Formula & Space group & System & Functional & Remark & Result \\
\hline
NiTe$_{2}$–BiOI monolayer interface & - & - & ML-r²SCAN+rVV10 & - & W$_{ad}$ (unrelaxed) 0.24 J m⁻² \\
Ba$_{3}$U$_{6}$Ti$_{2}$O$_{21}$ (3 3 1) surface & Fm$\bar{3}$m & - & ML-r²SCAN+rVV10 & - & surface energy γ 1.22 J m⁻² \\
non-crystalline B$_{0.92}$Sc$_{0.08}$O$_{0.6}$N$_{0.6}$ & - & - & ML-r2SCAN meta-GGA & a learned potential made the glass & ε(0) 5.64 \\
Tl-doped Ti at 650 K & - & - & ML-r2SCAN meta-GGA & - & Gibbs energy of GB segregation -0.33 eV \\
InAsS$_{4}$ & I222 & temperature: 300 K & ML-r²SCAN+rVV10 & - & phonon thermal conductivity of the isotopically pure crystal 2.27 W/mK \\
Hf$_{3}$Mg$_{10}$Zr$_{2}$Ti$_{5}$N$_{20}$ & C2/c & - & ML-HSE06 hybrid DFT & - & predicted band gap 1.58 eV \\
Mg$_{2}$PtAu$_{4}$ & I4/mmm & - & ML-r2SCAN meta-GGA & - & bulk modulus B 124 GPa \\
Be2TeO & Cm & - & ML-HSEsol & - & high-frequency dielectric constant ε$_{∞}$ 5.36 \\
Li3Y2BiSe6 & C2/m & (101) surface & ML-r²SCAN+rVV10 & - & surface energy γ 0.53 J m⁻² \\
junction between Na$_{0.5}$K$_{0.5}$NbO$_{3}$ and LaScO$_{3}$, pseudomorphic on LaScO$_{3}$(001) & - & - & an ML model of a dielectric-dependent hybrid + SOC & this method failed a lab check & conduction band discontinuity ΔE$_{c}$ (positive if higher in LaScO$_{3}$) 3.09 eV \\
TaS$_{2}$–ZrSe$_{3}$ monolayer interface & - & - & ML-r²SCAN+rVV10 with HSE06 band edges & this method failed a lab check & barrier height Φ$_{Bn}$ 1.10 eV \\
non-crystalline 72GeO$_{2}$–16SnO$_{2}$–12ZnO (mol%) & - & - & ML-r²SCAN+rVV10 & a learned potential made the glass & formation energy -1.68 eV/atom \\
junction between β-Ga$_{1.75}$In$_{0.25}$O$_{3}$ and β-Ga$_{0.75}$Al$_{1.25}$O$_{3}$, pseudomorphic on β-Ga$_{2}$O$_{3}$($\bar{2}$01) & - & - & an ML model of a dielectric-dependent hybrid + SOC & this method failed a lab check & valence band discontinuity ΔE$_{v}$ (positive if higher in β-In$_{0.25}$Ga$_{1.75}$O$_{3}$) 0.41 eV \\
Sc$_{2}$Mn$_{3}$Ni & R$\bar{3}$m & - & ML-r2SCAN meta-GGA & - & bulk modulus B 80 GPa \\
Ta$_{3}$B$_{4}$ on InAlP$_{2}$(110) & - & - & ML-r2SCAN meta-GGA & - & areal energy density of the interface 1.61 J m⁻² \\
Li$_{7}$ScHf$_{2}$N$_{6}$ & P$\bar{3}$1m & - & ML-r2SCAN meta-GGA & - & predicted band gap 2.12 eV \\
Zn2CdFe3Ge6As3P9 & P1 & - & ML-r2SCAN meta-GGA & - & electronic contribution to the dielectric constant from r2SCAN 16.6 \\
ScSe2 & C2/m & F on Se's site & ML-r²SCAN with HSE06 band edges & further charges may be stable & donor level (+/0) above E$_{v}$ 0.78 eV \\
Au$_{4}$IrBe$_{2}$ & R$\bar{3}$m & - & ML-r2SCAN meta-GGA & - & plasma frequency 6.22 eV \\
CuAsO$_{4}$ & P1 & - & ML-r2SCAN meta-GGA & - & average electron effective mass 3.9 m_e \\
V$_{6}$SiB & Pmc2$_{1}$ & - & ML-r2SCAN meta-GGA & - & bulk modulus B 216 GPa \\
film of cubic Na$_{2}$S(111) on hexagonal MoTe$_{2}$(0001) & - & - & ML-r²SCAN+rVV10 with HSE06 band edges & - & valence band discontinuity ΔE$_{v}$ (positive if higher in Na$_{2}$S) -0.08 eV \\
Ga$_{2}$SiS$_{5}$ & P$\bar{1}$ & - & ML-HSE06 hybrid DFT & - & high-frequency dielectric constant ε$_{∞}$ 5.09 \\
junction between InP and GaSb$_{0.4375}$As$_{0.5625}$, pseudomorphic on InAs(110) & - & - & ML-HSE06 + SOC & this method failed a lab check & valence band discontinuity ΔE$_{v}$ (positive if higher in InP) -0.72 eV \\
amorphous Sb49Ta33Ti18 oxynitride with 26% N & - & - & ML-r²SCAN with HSE06's shift & a learned potential made the glass; this method failed a lab check & predicted Tauc gap 3.20 eV \\
Ba$_{2}$Co$_{3}$Bi$_{4}$Pd (11$\bar{2}$1) surface & P$\bar{6}$2m & - & ML-r²SCAN+rVV10 & - & E$_{vac}$ − E$_{F}$ 3.67 eV \\
YMgAgSnF$_{13}$ & P2$_{1}$/c & temperature: 300 K & ML-r2SCAN meta-GGA & - & phonon thermal conductivity of the isotopically pure crystal 1.68 W/mK \\
orthorhombic iron disilicide & - & Al$_{Si}$, at the chemical potential limit most favorable to the defect & ML-r²SCAN with HSE06 band edges & further charges may be stable & formation energy (E$_{F}$ = E$_{g}$/2) 0.11 eV \\
Ba$_{7}$Pt(LaO$_{3}$)$_{6}$ & R$\bar{3}$ & - & ML-r2SCAN meta-GGA & - & high-frequency dielectric constant ε$_{∞}$ 4.27 \\
Li2Ge6O13 & C2/m & interstitial O & ML-r²SCAN with HSE06 band edges & further charges may be stable & donor level (+/0) above E$_{v}$ 1.76 eV \\
ScSbTe$_{3}$ & Pnma & Zr$_{Sc}$ & ML-r²SCAN+rVV10 with HSE06 band edges & further charges may be stable & acceptor level (0/-) above E$_{v}$ 1.18 eV \\
MgCa3O4 & R-3m & - & ML-r2SCAN meta-GGA & - & shear modulus G 82 GPa \\